Estimated by a model fitted to DFT

HfZrO4 in Pc, P-on-O substitution and Al occupying one Hf site on neighbouring sites, an ordered alloy by surrogate HSE06 (remark: shallow levels aren't counted) -> transition level above valence band (+2/0) 2.99 eV
3C-SiC, Cl occupying one C site paired with an interstitial Co atom at nearest-neighbour distance by ML-predicted HSE06 (remark: shallow levels aren't counted) -> ε(+1/0) − E_V 2.09 eV
low quartz (SiO2), interstitial Na with the V_Si defect as its nearest neighbour by ML-estimated HSE06 -> equilibrium binding energy at the valence band's top 0.27 eV
Al, Ni on Al moving with a neighbouring V_Al, fcc by surrogate r2SCAN -> migration enthalpy 0.93 eV
baddeleyite-type HfO2, Lu replacing Hf adjacent to interstitial vanadium by ML-estimated hybrid DFT (HSE06) (remark: shallow levels aren't counted) -> (+/0) level relative to the valence band maximum 3.52 eV
monoclinic ZrO2 in P21/c, vacancy of O next to interstitial N by ML-HSE06 -> energy gain upon v_O(0) + N_i(-2) → v_O–N_i(-2) 1.24 eV
θ-Al2O3 in C2/m, nearest-neighbor pair of Sn at an Al site and Si on the O site by estimated HSE06 -> pair binding energy (Si_O(-1) + Sn_Al(+1) → Si_O–Sn_Al(0)) 1.86 eV
cassiterite (SnO2), In_Sn-Na_Sn pair by surrogate HSE06 -> reaction energy gain for In_Sn(-1) + Na_Sn(-1) → In_Sn–Na_Sn(-2) 0.17 eV
wurtzite AlN in P63mc, B on Al's site next to Se on N's site by ML-estimated HSE06 (remark: shallow levels aren't counted) -> energy of the 0/-1 transition above the valence band top 5.2 eV
germanium, nearest-neighbor pair of an extra, interstitial Ni atom and In replacing a Ge atom by ML-HSE06 -> binding energy (attraction positive) for In_Ge(-1) + Ni_i(0) + h⁺ → In_Ge–Ni_i(0) 0.39 eV
beta-Si3N4, tin in place of one silicon atom next to tin replacing a silicon atom by ML-estimated HSE06 -> energy gain upon Sn_Si(-2) + Sn_Si(-2) → Sn_Si–Sn_Si(-4) -1.24 eV
zinc-blende BN, C on N's site next to Si on B's site by ML-HSE06 -> charge-conserving binding energy for C_N(0) + Si_B(+1) → C_N–Si_B(+1) 0.27 eV